Surrogate-model predictions for materials that may not exist (not calculations):

When NaYTe2 (space group P21) is calculated with ML-HSE06, the predicted band gap is 1.90 eV. We ran ML-HSEsol on Mg31GeSe24S8 (space group Cmm2) and found that its predicted band gap is 2.32 eV.